TiNd₂O₅ (Cmcm) by ML-DD-r2SCANH with spin-orbit coupling (remark: 4f levels left out) → estimated band gap E_g 5.83 eV
W₇USb₁₆O₄₈ (P1) by ML-HSE06 hybrid DFT → estimated band gap E_g 2.02 eV
Ti₁₆H₂₀Cl₂MgO₁₀ (P-1) by ML-HSE06 hybrid DFT → estimated band gap E_g 0.38 eV
IrSn₆CoF₆ (C2/c) by ML-HSE06 hybrid DFT → estimated band gap E_g 1.55 eV